At the ML-r2SCAN+rVV10 level, non-crystalline Sn₃₂Te₆₈ (at.%) (remark: a learned potential made the glass) shows an average coordination number of 3.0.
At the ML-r2SCAN+U+rVV10 level, perovskite DyO₃Rh shows a mass density of 9.2 g/cc.
At the ML-r2SCAN meta-GGA level, Ti4RhCu2Al (space group P41) shows a ν of 0.336.
According to ML-r2SCAN meta-GGA, K3YSi4 (space group Pnma) has a valence-band density-of-states effective mass of 3.22 m_0.
According to ML-r2SCAN+rVV10, BaGa2SnTe4 (space group I222) has a stiffness coefficient c13 of 18 GPa.
At the ML-r2SCAN meta-GGA level, Ti6Pd2Mo (space group P-3) shows a universal anisotropy index A^U of 0.34.
According to ML-r2SCAN meta-GGA, the (110) facet of monoclinic As₄O₁₂PdTl₂ (space group P2₁/c) (from the bulk band edges) has an electron affinity of 4.35 eV.
According to ML-r2SCAN meta-GGA, monoclinic Al₂Mo₆NSe₃ (space group C2/m) has an interband part of Im ε(ω) at a photon energy of 3 eV of 17.8.
At the ML-r2SCAN meta-GGA level, the (010) facet of orthorhombic F₅MgSb (space group Pbcm) (from the bulk band edges) shows an electron affinity of 2.21 eV.
At the ML-r2SCAN meta-GGA level, ZrTaFe9Pd3Pt4 (space group P4mm) shows an ωp,min of 2.80 eV.
At the ML-r2SCAN meta-GGA level, hexagonal Gd-Pd-Zn compound GdPdZn (space group P6̄2m) shows an interband part of Im ε(ω) at a photon energy of 2 eV of 13.3.
At the ML-r2SCAN+U+rVV10 level, rhombohedral Br₃Cr₃Ge₂O₇ (space group R3m) shows a cell volume per atom of 15.6 A^3/atom.